Compound & Symmetry & System & Functional & Migration barrier [eV] \\
\hline
orthorhombic Y3HoBi4S9O3 & Imm2 & Y vacancy (V(Y)) diffusion, ion charge: 2, path: the easiest & ML-r2SCAN on a learned potential's paths & 1.97 \\
zinc-blende CaSe & - & Se(i) migration, path: the easiest & ML-r2SCAN on a learned potential's paths & 0.42 \\
triclinic C16H14N2NiO5 & P-1 & O vacancy (V(O)) diffusion, ion charge: -2, path: the easiest & ML-r2SCAN on a learned potential's paths & 1.29 \\
La2MoO6 & P21/c & La migration by the interstitial mechanism, charge: 3, path: the easiest & ML-r2SCAN on a learned potential's paths & 1.35 \\
tetragonal Cs2TeO4 & I4/mmm & Cs vacancy (V(Cs)) diffusion, ion charge: 1, path: the easiest & ML-HSE06 on a learned potential's paths & 0.72 \\
KSrGaBP2O9 & Cm & O migration by the vacancy mechanism, charge: -2, path: the easiest & ML-HSE06 on a learned potential's paths & 0.77 \\
hexagonal Cu3SrTa2O9 & P63/mmc & Cu vacancy (V(Cu)) diffusion, ion charge: 2, path: the easiest & ML-r2SCAN on a learned potential's paths & 1.51 \\
tetragonal Y4MnN5 & P4/nmm & N(i) migration, path: the easiest & ML-r2SCAN on a learned potential's paths & 1.49 \\
tetragonal ZrTaN & P4/nmm & N vacancy (V(N)) diffusion, path: the easiest & ML-r2SCAN on a learned potential's paths & 2.47 \\
monoclinic MgIrSn2 & P21/c & Mg(i) migration, path: the easiest & ML-r2SCAN on a learned potential's paths & 0.62 \\
orthorhombic Y7In2Se2 & Imm2 & In vacancy (V(In)) diffusion, path: the easiest & ML-r2SCAN on a learned potential's paths & 1.96 \\
hexagonal CuP2 & P6222 & P vacancy (V(P)) diffusion, path: the easiest & ML-HSE06 on a learned potential's paths & 0.60 \\